Calculated results with some random noise added

approximate HSE06 predicts that the nearest-neighbour pair of the Hf monovacancy and the F_O substitutional defect in monoclinic HfO2 (P21/c) (remark: the host may rearrange around F_O–v_Hf(-1)) has a distance of the -1/-3 level below the conduction band of 3.57 eV.
approximate HSE06 gives a F atom occupying an O site in zircon-type HfSiO4 (remark: the host may rearrange around F_O(-1)) a transition level below conduction band (+1/-1) of 1.89 eV.
approximate HSE06 gives a Ga atom occupying an Al site paired with Y at an Al site in wurtzite AlN a +1/0 transition level relative to the CBM (downward) of 5.65 eV.
approximate HSE06 predicts that a C atom occupying a La site in hexagonal La2O3 (P-3m1) (remark: C_La(-3) can rearrange into a lower defect; C_La can rearrange into a lower defect; the host may rearrange around C_La(-4); the host may rearrange around C_La(-3)) has a transition level below conduction band (-3/-4) of 1.46 eV.
approximate HSE06 predicts that As on Ga's site next to N on As's site in zinc-blende GaAs (F-43m) (remark: at or just beyond a band edge in HSE06) has a ε(+1/0) measured down from the conduction band edge of 1.3 eV.
approximate HSE06 gives Mg on Al's site next to Si on Al's site in θ-Al2O3 a charge transition level (+1/0) below the conduction band minimum of 6.38 eV.
approximate HSE06 predicts that the Ga_Cd-H_i pair in zinc-blende CdTe has a transition level below conduction band (+2/0) of 0.42 eV.
approximate HSE06 gives a Fe_Ga substitution in β-Ga2O3 a charge transition level (+1/0) below the conduction band minimum of 3.78 eV.